Q: What does ML-r2SCAN+rVV10 with HSE06 band edges give for orthorhombic CaTiO₃(001)/tetragonal MgSiAs₂(100)?
A: The valence band offset of the film with respect to the substrate is -3.3 eV.

Task: estimate the ML-HSE result for palladium replacing selenium (PdSe) in Ba₂SeS [R3̄m] (remark: further charges may be stable).
Answer: E(+1/0) - E_VBM 0.9 eV

Task: estimate the ML-r2SCAN+rVV10 result for MgCaSrSi₂O₇ [P1̄].
Answer: valence-band hole effective mass 6 mₑ

Q: What does ML-HSE give for K₂CdN₁₂ [C2/m]?
A: The predicted electronic band gap is 4.4 eV.

Q: What does ML-r²SCAN give for the zinc molybdenum oxide ZnMoO₄ [F4̄3m] (remark: without LO-TO splitting)?
A: The ω_max(Γ) is 1020 cm^-1.

Task: estimate the ML-r²SCAN result for the barium copper scandium sulfide BaCuScS₃ [Cmcm].
Answer: ion-clamped dielectric constant 6.9

Task: estimate the ML-r2SCAN+U result for the magnesium manganese oxide Mg₁₀Mn₃O₁₆ [Pmmm].
Answer: modulus of rigidity 103 GPa

Q: What does ML-r2SCAN+rVV10 give for the (100) surface plane of potassium indium bromide K₃InBr₆ [P2₁/c]?
A: The surface formation energy is 0.2 J m⁻².